Crystal, Space group, Method, Result
monoclinic Re2Cl2F3, P21, ML-DFT (r2SCAN), minimum lattice thermal conductivity 0.394 W/(m K)
CuNiMn2O6, C2/m, ML-r²SCAN+U, lead of parallel spins over the best other order -32 meV per magnetic atom